Estimates for ideal, clean interfaces

{"formula": "YCu5(0001) (P6/mmm) on top of Ho(0001) (P6_3/mmc)", "xc": "ML-r2SCAN+rVV10", "work of separation [J/m²]": 3.3}
{"formula": "Sn(110) (I4_1/amd) on top of InS(100) (Pnnm)", "xc": "ML-r2SCAN+rVV10", "remark": "this method failed a lab check: work of separation", "work of separation [J/m²]": 0.5}
{"formula": "NiSi(001) (Pnma) on top of CeO2(111) (Fm-3m)", "xc": "ML-r2SCAN+rVV10", "remark": "this method failed a lab check: work of separation", "work of separation [J/m²]": 2.05}
{"formula": "Cmcm HfSi2(001) on P63/mmc Ti(10-10)", "xc": "ML-r2SCAN+rVV10", "work of separation [J/m²]": 4.1}